Q: What does ML-DFT-r2SCAN give for crystalline Tc3Ta on amorphous HfO2 with 4.5 O/nm² between them (remark: a learned potential made the glass)?
A: The work of separation with slabs frozen at the interface geometry is 2.82 J/m^2.

Task: estimate the ML-DFT-r2SCAN result for TiCr on amorphous Al2O3 with 2 O/nm² between them (remark: a learned potential made the glass).
Answer: work of separation with slabs frozen at the interface geometry 3.25 J/m^2

Q: What does ML-DFT-r2SCAN give for ZrO2 with a largely disordered MgRu metal gate, with 7 interfacial O atoms per nm² (remark: a learned potential made the glass)?
A: The work of separation with slabs frozen at the interface geometry is 4.25 J/m^2.

Q: What does ML-DFT-r2SCAN give for SiO2 with a crystalline MoWN2 metal gate (remark: a learned potential made the glass)?
A: The work of separation with slabs frozen at the interface geometry is 1.12 J/m^2.

Task: estimate the ML-DFT-r2SCAN result for TiBe on amorphous ZrO2 (remark: a learned potential made the glass).
Answer: work of separation with slabs frozen at the interface geometry 4.29 J/m^2

Q: What does ML-DFT-r2SCAN give for HfSiO4 with a Pt3Cd metal gate (remark: a learned potential made the glass)?
A: The work of separation with slabs frozen at the interface geometry is 0.79 J/m^2.

Q: What does ML-DFT-r2SCAN give for HfSiO4 with a crystalline Sc3Zr metal gate (remark: a learned potential made the glass)?
A: The work of separation with slabs frozen at the interface geometry is 3.80 J/m^2.

Task: estimate the ML-DFT-r2SCAN result for Bi3Cd on amorphous HfO2 (remark: a learned potential made the glass).
Answer: work of separation with slabs frozen at the interface geometry 0.35 J/m^2

Task: estimate the ML-DFT-r2SCAN result for crystalline V3Cu on amorphous Al2O3 (remark: a learned potential made the glass).
Answer: work of separation with slabs frozen at the interface geometry 3.22 J/m^2

Task: estimate the ML-DFT-r2SCAN result for HfSiO4 with a crystalline W3Ru metal gate (remark: a learned potential made the glass).
Answer: work of separation with slabs frozen at the interface geometry 1.83 J/m^2

Q: What does ML-DFT-r2SCAN give for HfSiO4 with a RuAl metal gate (remark: a learned potential made the glass)?
A: The work of separation with slabs frozen at the interface geometry is 1.35 J/m^2.

Task: estimate the ML-DFT-r2SCAN result for ZrO2 with a crystalline NbRuN2 metal gate, with 4.5 interfacial O atoms per nm² (remark: a learned potential made the glass).
Answer: work of separation with slabs frozen at the interface geometry 4.17 J/m^2

Q: What does ML-DFT-r2SCAN give for ZrO2 with a CuRh metal gate (remark: a learned potential made the glass)?
A: The work of separation with slabs frozen at the interface geometry is 1.53 J/m^2.

Task: estimate the ML-DFT-r2SCAN result for HfO2 with a crystalline Ag3Ti metal gate (remark: a learned potential made the glass).
Answer: work of separation with slabs frozen at the interface geometry 2.25 J/m^2

Task: estimate the ML-DFT-r2SCAN result for TiSi on amorphous HfO2 (remark: a learned potential made the glass).
Answer: work of separation with slabs frozen at the interface geometry 2.34 J/m^2

Task: estimate the ML-DFT-r2SCAN result for crystalline MoScC2 on amorphous HfO2 with 4.5 O/nm² between them (remark: a learned potential made the glass).
Answer: work of separation with slabs frozen at the interface geometry 3.49 J/m^2

Task: estimate the ML-DFT-r2SCAN result for W3Ta on amorphous SiO2 (remark: a learned potential made the glass).
Answer: work of separation with slabs frozen at the interface geometry 2.15 J/m^2

Q: What does ML-DFT-r2SCAN give for SiO2 with a crystalline Hf3NbC4 metal gate (remark: a learned potential made the glass)?
A: The work of separation with slabs frozen at the interface geometry is 0.99 J/m^2.

Task: estimate the ML-DFT-r2SCAN result for HfO2 with a largely disordered LuNb metal gate (remark: a learned potential made the glass).
Answer: work of separation with slabs frozen at the interface geometry 4.28 J/m^2

Q: What does ML-DFT-r2SCAN give for SiO2 with a Bi metal gate (remark: a learned potential made the glass)?
A: The work of separation with slabs frozen at the interface geometry is 0.04 J/m^2.

Task: estimate the ML-DFT-r2SCAN result for HfO2 with a crystalline Hf3MoN4 metal gate, with 2 interfacial O atoms per nm² (remark: a learned potential made the glass).
Answer: work of separation with slabs frozen at the interface geometry 4.59 J/m^2

Task: estimate the ML-DFT-r2SCAN result for HfSiO4 with a crystalline Zr3WN4 metal gate, with 7 interfacial O atoms per nm² (remark: a learned potential made the glass).
Answer: work of separation with slabs frozen at the interface geometry 3.19 J/m^2

Q: What does ML-DFT-r2SCAN give for HfO2 with a HfW metal gate (remark: a learned potential made the glass)?
A: The work of separation with slabs frozen at the interface geometry is 3.71 J/m^2.

Task: estimate the ML-DFT-r2SCAN result for SiO2 with a CoTa metal gate (remark: a learned potential made the glass).
Answer: work of separation with slabs frozen at the interface geometry 1.79 J/m^2